Estimated by a model fitted to DFT

ML-HSE06 gives substitutional Ca on the Hf site adjacent to substitutional Re on the Hf site in monoclinic HfO2 [P21/c] a binding energy for Ca_Hf(-2) + Re_Hf(0) → Ca_Hf–Re_Hf(-2) of 0.17 eV.